A machine-learned model estimated all of the following values to approximate the stated functional; they are not calculations or measurements. Some random noise has been added.

The estimated HSE06 value of the neutral binding energy (referenced to the two isolated neutral defects, positive if pairing is favoured) for an extra Co atom between lattice sites and one F atom in place of a host Si atom on neighbouring sites in SiGe, ordered as zinc blende (the real alloy is random) is about 2.0 eV.
Method: estimated HSE06; property: total binding energy (fully separated minus clustered, neutral charge states throughout); structure: a dopant-vacancy complex of composition N2S2V in silicon; value: 11.10 eV.
Using estimated r2SCAN+rVV10, we find that the interfacial work of separation for Ni(001) on RuO2(110) (rutile structure) with 2.6 atoms of N per square nanometre where the two meet (remark: this method has passed no lab check, and failed one on pairs that react) is 2.6 J/m2.
Using estimated HSE06, we find that the binding energy for a single Cu interstitial immediately neighbouring the Ti interstitial in Ge (Fd-3m) (remark: all defects neutral) is about 0.87 eV.
For an interface holding 7.5e14 atoms/cm² of F between Na(110) and TaN-ended ε-TaN-type TaN(0001) (remark: not checked against measurements), estimated r2SCAN gives the relaxed work of separation (cost per unit area of detaching the film, with the impurity on the more favourable face) as about 1.44 J/m².
Estimated r2SCAN puts the segregation energy (best interface site versus semiconductor bulk, negative values favour pile-up) for the O interstitial at the Mg/Si(110) interface (remark: an idealized interface) at -1.7 eV.
The minimum segregation energy (interface minus semiconductor interior, at the most favourable site) obtained with estimated r2SCAN for the Pd interstitial placed at the RhGe-on-SiGe(110) interface (remark: an idealized interface) is -1.69 eV.
At the estimated r2SCAN+rVV10 level, the relaxed work of adhesion for Pb(111) on Nb-ended aluminium diboride-type NbB2(0001) with 5.3 F atoms per square nanometre where the two meet (remark: this method has passed no lab check, and failed one on pairs that react) is 1.42 J/m2.
This section concerns In occupying one Si site at the buried interface of TiIr3 (relaxed from COD 1523588)-covered Si(001) (remark: an idealized interface), whose interface segregation energy (referenced to the dopant inside the semiconductor, negative if the best interface site attracts it) in estimated r2SCAN is -1.09 eV.
Note on the S_Si substitutional defect at the interface that Si(111) forms with Ni3Ge (remark: an idealized interface): interface segregation energy with estimated r2SCAN is about -1.6 eV.
Using estimated HSE06, we find that the complex binding energy (sum of the two neutral formation energies minus that of the neutral pair) for the nearest-neighbour configuration of Fe occupying one Si site and the Cu_N substitutional defect in orthorhombic Si2N2O is 3.2 eV.
With exchange and correlation described by estimated HSE06, the binding energy for Te substituting for O adjacent to a single Ti vacancy in anatase TiO2 (remark: all defects neutral) is 7.0 eV.
Checked the estimated r2SCAN relaxed separation energy per unit area for La(001)/Hf-ended orthorhombic perovskite-type SrHfO3(101) with B impurities at 7.5e14 cm⁻² between film and substrate (remark: not checked against measurements) and got 1.3 J/m2.
Method: estimated HSE06; property: total binding energy (fully separated minus clustered, neutral charge states throughout); structure: a vacancy whose nearest neighbours include two S and two Sb in Si (Fd-3m); value: 8.7 eV.
If estimated HSE06 is used for an extra Li atom between lattice sites next to the C_i defect in polar orthorhombic HfO2, the resulting neutral-state binding energy is 3.1 eV.
According to estimated HSE06, the pairwise binding energy for the nearest-neighbour pair of Sc occupying one Hf site and one Ga atom in place of a host Hf atom in HfZrO4 (remark: all defects neutral) equals 0.82 eV.
